## IrMn2Pt (Cmmm)
ML-DFT (r2SCAN) results
K: 201 GPa